Neural-network predictions for known or invented materials (not first-principles results).

Calculations on amorphous Si13S87 with ML-r2SCAN+rVV10 (remark: a learned potential made the glass) yield a density of 2.0 g/cm³.
Calculations on amorphous Al0.7Ba0.3O0.982N0.245 with ML-r2SCAN+rVV10 (remark: a learned potential made the glass) yield a density of 4.0 g/cm³.